- Li7TlAg32F40 in P1, no. 1: ML-r2SCAN phonon contribution to the Helmholtz free energy (T = 600 K) -168 meV/atom
- YMn2As2 in I4/mmm: ML-r2SCAN ε″ (interband, 0.5 eV) 31.2
- Ta2AgPd4PbSe9 in R3, no. 146: ML-r2SCAN+rVV10 ε″ (interband, 2 eV) 10.0
- film of Al(001) on scheelite-type CaMoO4(001): ML-r2SCAN+rVV10 equilibrium interface separation deq 1.61 Å
- SnZr2Se6 in P-3m1: ML-r2SCAN+rVV10 and r2SCAN polaronic hole mass 1.09 m_0
- Sr3NiAg in C2/m, no. 12: ML-r2SCAN cohesive energy 2.61 eV/atom
- LiO2 in Pbca, no. 61: ML-r2SCAN+rVV10 mass density 2.33 g/cm3
- Y5Al4Zn4Ni2Ge5 in F-43m: ML-r2SCAN ε″ (interband, 1 eV) 24.4
- Y2NbCo2 in C2/m: ML-r2SCAN Fermi-level density of states 0.695 per eV per atom
- Ba2AcNbO6 in R-3, no. 148: ML-r2SCAN shifted to the HSE06 gap Abbe value 30.2
- K3Gd3SnS8 in R-3m, no. 166: ML-r2SCAN phonon contribution to the Helmholtz free energy (T = 298 K) -22 meV/atom
- Ba4TeSe2S in Imma, no. 74: ML-r2SCAN r2SCAN Eg w/o SOC 2.13 eV
- langasite-type Ca3Ga3NbSi2O14: ML-r2SCAN+SOC coefficient α of the SOC-induced valence-band spin splitting 0.1138 eV Å
- SrLi3Gd2Ni10 in P21/c, no. 14: ML-r2SCAN transverse speed of sound 2.42 km/s
- ZrCo3 in Pmmn, no. 59: ML-r2SCAN Fermi-level density of states 0.81 per eV per atom
- cubic GeTe(111) on tetragonal NbTe4(100): ML-r2SCAN+rVV10 minimum interfacial distance 2.85 Å